These calculated values have been blurred a little, so none is exact

1. monoclinic hafnium oxide [No. 14], Ca atom occupying a Hf lattice site adjacent to an interstitial Li atom: approximate DFT-HSE06 binding energy E_b ((Ca_{Hf}–Li_{i})⁻ formed from Ca_{Hf}²⁻ + Li_{i}⁺, positive means attraction) 1 eV
2. wurtzite aluminum nitride, Y atom occupying an Al lattice site adjacent to an Al monovacancy: approximate DFT-HSE06 (remark: Y_Al–v_Al can rearrange into a lower defect; v_Al can rearrange into a lower defect) binding energy E_b ((Y_{Al}–V_{Al})³⁻ formed from Y_{Al}⁰ + V_{Al}³⁻, positive means attraction) 1.02 eV
3. alpha-alumina, Ge atom occupying an Al lattice site adjacent to a Zr atom occupying an Al lattice site: approximate DFT-HSE06 binding energy E_b ((Ge_{Al}–Zr_{Al})²⁺ formed from Ge_{Al}⁺ + Zr_{Al}⁺, positive means attraction) -0.08 eV
4. InGaZnO4 [P2/m], vacancy of Ga next to interstitial H, an ordered alloy: approximate DFT-HSE06 (remark: v_Ga can rearrange into a lower defect) binding energy E_b ((V_{Ga}–H_{i})²⁻ formed from V_{Ga}³⁻ + H_{i}⁺, positive means attraction) 2.74 eV
5. beta-gallium oxide [No. 12], Hf atom occupying a Ga lattice site adjacent to a Hf atom occupying a Ga lattice site: approximate DFT-HSE06 binding energy E_b (neutral defects, positive means attraction) -0.02 eV
6. wurtzite GaN [P63mc], O on N's site next to Zn on Ga's site: approximate DFT-HSE06 binding energy E_b ((O_{N}–Zn_{Ga})⁰ formed from O_{N}⁺ + Zn_{Ga}⁻, positive means attraction) 0.75 eV
7. diamond cubic Si [Fd-3m], B on Si's site next to B on Si's site: approximate DFT-HSE06 binding energy E_b (neutral defects, positive means attraction) -0.86 eV
8. 4H-silicon carbide [No. 186], antisite C on the Si sublattice adjacent to an interstitial N atom: approximate DFT-HSE06 (remark: C_Si–N_i(0) can rearrange into a lower defect; C_Si–N_i can rearrange into a lower defect; N_i can rearrange into a lower defect) binding energy E_b ((C_{Si}–N_{i})⁰ formed from C_{Si}⁰ + N_{i}⁰, positive means attraction) 1.78 eV
9. HfZrO4 (HZO) [No. 7], Y atom occupying a Hf lattice site adjacent to an Y atom occupying a Hf lattice site, an ordered alloy: approximate DFT-HSE06 binding energy E_b ((Y_{Hf}–Y_{Hf})²⁻ formed from Y_{Hf}⁻ + Y_{Hf}⁻, positive means attraction) -0.17 eV